Compound & Theory & Remark & Result \\
\hline
amorphous Al0.7Y0.3O1.5 on 4H-SiC & ML-r2SCAN with hybrid band edges & a learned potential made the glass; this method failed a lab check & CBM of Al$_{0.7}$Y$_{0.3}$O$_{1.5}$ relative to 4H-SiC 0.84 eV \\
monolayer PtS2 on Cu(110) & ML-r2SCAN+rVV10 & - & W$_{ad}$ (unrelaxed) 1.43 J m-2 \\